Predictions of a model fitted to DFT.

When (Ti,Hg)O$_x$-inserted amorphous SiO$_2$/HfO$_2$ (inserted cations: 75% Ti, 25% Hg) is calculated with ML-DFT (r2SCAN) (remark: a learned potential made the glass; this method failed a lab check; the HfO2 is largely crystalline), the threshold-voltage change (ΔV$_{TH}$) is -0.425 V. We ran ML-r²SCAN+rVV10 with HSE06 band edges on cubic BN (110)/cubic Si (110) and found that its VBO (BN relative to Si) is -2.47 eV. We ran ML-r²SCAN+rVV10 on NiAl (110) deposited on Pb-terminated PbTiO$_3$ (100) (tetragonal perovskite type) (remark: this method failed a lab check) and found that its interfacial work of separation is 0.79 J m⁻². When the (116) facet of BeSb$_2$Si (I-42d) is calculated with ML-r²SCAN+rVV10, the surface energy γ is 0.98 J m⁻². We ran ML-r²SCAN+rVV10 on Tl3In3B2S8 (I4/mcm) and found that its isotope-pure κ$_{ph}$ at room temperature, averaged over directions (BTE, r2SCAN) is 0.44 W/(m K). We ran ML-r²SCAN+rVV10 with HSE06 band edges on hexagonal NbN (10-11)/hexagonal Sc$_2$O$_2$S (0001) (remark: this method failed a lab check) and found that its n-type Schottky barrier is 0.64 eV. When a neutral vacancy on the O sublattice ($\mathrm{v_{O}}$) in Co$_2$IrO$_{12}$V$_6$ (P-31m) (O-rich regime) is calculated with ML-DFT (r2SCAN), the formation energy E$_f$ is 4.55 eV. When CoCr$_2$O$_6$Ti (R3) is calculated with ML-r²SCAN+U and HSE06, the static ε$_r$ is 14.9.